| Crystal | Symmetry | Case | Functional | Total energy change on exchanging the positions of two nearby atoms [eV] |
|---|---|---|---|---|
| MgPtZn | F4̄3m, cubic | zinc–magnesium anti-site defect pair, charge: 0 | ML-r²SCAN | 0.3 |
| Ba₃Au₃O | C2/m, monoclinic | barium–gold anti-site defect pair, charge: 0 | ML-r²SCAN | 2.9 |
| Bi₂GeTe₄ | R3̄m, rhombohedral | bismuth–germanium anti-site defect pair, charge: 0 | ML-r2SCAN+rVV10 | 0.0 |
| ScMn₆Sn₆ | P6/mmm, hexagonal | tin–manganese anti-site defect pair, charge: 0 | ML-r²SCAN | 1.3 |
| Sr₈Pt₂Au | C2/m, monoclinic | platinum–gold anti-site defect pair, charge: 0 | ML-r²SCAN | 0.1 |
| La₃CuSe₆ | P2₁/m, monoclinic | lanthanum–selenium anti-site defect pair, charge: 0 | ML-r2SCAN+rVV10 | 4.4 |
| Dy₂CuLa₈O₁₆ | P2₁/c, monoclinic | copper–dysprosium anti-site defect pair, charge: 0 | ML-r²SCAN | 1.1 |
| GdAlO3 | Pnma | Al and Gd on each other's sites, charge: 0 | ML-r2SCAN+U | 5.2 |
| Cs2AgTaTe4 | Fddd | Ta and Cs on each other's sites, charge: 0 | ML-r²SCAN | 4.2 |
| MoW3 | P63/mmc | W and Mo on each other's sites, charge: 0 | ML-r²SCAN | 0.1 |
| VZn₁₅Ni₉ | Cmmm, orthorhombic | nickel–vanadium anti-site defect pair, charge: 0 | ML-r²SCAN | 0.1 |
| ScNiB₃ | Cmcm, orthorhombic | scandium–boron anti-site defect pair, charge: 0 | ML-r²SCAN | 6.7 |
| GaZr₄N₃ | P6₃/mmc, hexagonal | gallium–zirconium anti-site defect pair, charge: 0 | ML-r²SCAN | 4.1 |
| FeTiSnO₆ | P2₁/c, monoclinic | iron–tin anti-site defect pair, charge: 0 | ML-r2SCAN+U | 0.2 |
| ordered Hf₀.₅Ti₀.₅O₂ | P2₁, monoclinic | hafnium–titanium anti-site defect pair, charge: 0 | ML-r²SCAN | 0.0 |
| Mo₅Sb₄ | I4/m, tetragonal | molybdenum–antimony anti-site defect pair, charge: 0 | ML-r²SCAN | 3.2 |
| MoMn₂ | P2₁/m, monoclinic | molybdenum–manganese anti-site defect pair, charge: 0 | ML-r2SCAN+rVV10 | 0.4 |
| NbO2F | R3m | O and Nb on each other's sites, charge: 0 | ML-r²SCAN | 9.3 |
| Cs₂Zn₂O₃ | C2/m, monoclinic | zinc–cesium anti-site defect pair, charge: 0 | ML-r²SCAN | 2.7 |
| EuBaCd | I4₁md, tetragonal | cadmium–barium anti-site defect pair, charge: 0 | ML-r²SCAN | 1.1 |
| Ti₃MgN₄ | Pm3̄m, cubic | magnesium–titanium anti-site defect pair, charge: 0 | ML-r²SCAN | -0.3 |
| Be₉InGa₂N₉ | Cmc2₁, orthorhombic | gallium–indium anti-site defect pair, charge: 0 | ML-r²SCAN | -0.5 |
| BaB₄Pd₂Pt₄ | P4̄2m, tetragonal | boron–barium anti-site defect pair, charge: 0 | ML-r²SCAN | 6.2 |
| MgCoSi | P4/nmm, tetragonal | silicon–magnesium anti-site defect pair, charge: 0 | ML-r²SCAN | 2.6 |
| CaIrGe3 | I4mm | Ge and Ir on each other's sites, charge: 0 | ML-r²SCAN | 1.5 |
| MgAuSb | I4̄c2, tetragonal | gold–antimony anti-site defect pair, charge: 0 | ML-r²SCAN | 2.2 |
| FeNi₂ | C2/m, monoclinic | iron–nickel anti-site defect pair, charge: 0 | ML-r²SCAN | 0.2 |
| InSnGePt₅ | Pmm2, orthorhombic | platinum–germanium anti-site defect pair, charge: 0 | ML-r²SCAN | 1.6 |
| LiYOSe | P4/nmm | Li and Se on each other's sites, charge: 0 | ML-r²SCAN | 5.5 |
| MnCo₂ | Pnma, orthorhombic | manganese–cobalt anti-site defect pair, charge: 0 | ML-r²SCAN | 0.3 |
| SrTmInO₄ | Pmc2₁, orthorhombic | indium–strontium anti-site defect pair, charge: 0 | ML-r2SCAN+U | 2.0 |
| CsPd₂As₂ | I4/mmm, tetragonal | arsenic–palladium anti-site defect pair, charge: 0 | ML-r²SCAN | 1.8 |